Machine-learning estimates for materials that may not exist (not simulated directly).

Ag-V-Cr-Al compound AgV$_{3}$Cr$_{4}$Al$_{4}$ (P-3m1), (10-12)-oriented surface
functional: ML-GGA-PBEsol
surface energy: 2.3 J/m2

Sm2ZrZn2FeGe4 (P-4m2), (104) surface
functional: ML-r²SCAN
surface energy: 1.1 J/m2

calcium lanthanum bismuth oxide (Ca$_{4}$La$_{2}$Bi$_{3}$O$_{2}$) (I4/mmm), (103)-oriented surface
functional: ML-r²SCAN+rVV10
surface energy: 0.8 J/m2

cesium silver selenide (CsAgSe$_{2}$) (Pmmm), (021)-oriented surface
functional: ML-r²SCAN+rVV10
surface energy: 0.3 J/m2

In2BiP2 (P63/mmc), (0001) surface
functional: ML-r²SCAN+rVV10
surface energy: 0.5 J/m2

MnGa$_{2}$Se$_{2}$S$_{2}$ (001) surface (C2)
functional: ML-r²SCAN+rVV10
surface energy: 0.7 J/m2

RaCu$_{2}$GeS$_{4}$ (0001) surface (P3$_{2}$21)
functional: ML-r²SCAN+rVV10
surface energy: 0.7 J/m2

potassium magnesium oxide (K$_{2}$MgO$_{2}$) (Ibam), (123)-oriented surface
functional: ML-r²SCAN
surface energy: 0.6 J/m2

C15 GdRh$_{2}$ (110) surface
functional: ML-r²SCAN
surface energy: 1.9 J/m2

HfAlB3 (Cmcm), (010) surface
functional: ML-r²SCAN
surface energy: 1.8 J/m2

Cu$_{2}$Rh$_{4}$SeO$_{7}$ (011) surface (Pmmm)
functional: ML-r²SCAN
surface energy: 1.1 J/m2

americium tantalum oxide (Am$_{5}$Ta$_{2}$O$_{12}$) (C2/m), (10-1)-oriented surface
functional: ML-r²SCAN
surface energy: 1.0 J/m2

Sr-La-Y compound Sr$_{2}$La$_{3}$Y$_{20}$ (P4/mmm), (100)-oriented surface
functional: ML-r²SCAN
surface energy: 0.9 J/m2

vanadium germanide (VGe$_{3}$) (P2$_{1}$/m), (001)-oriented surface
functional: ML-r²SCAN
surface energy: 1.0 J/m2

yttrium scandium carbide (YSc$_{3}$C$_{3}$) (P4$_{1}$2$_{1}$2), (101)-oriented surface
functional: ML-r²SCAN
surface energy: 1.7 J/m2

Ca$_{4}$Al$_{3}$ZnFeCo (211) surface (Imma)
functional: ML-r²SCAN
surface energy: 0.9 J/m2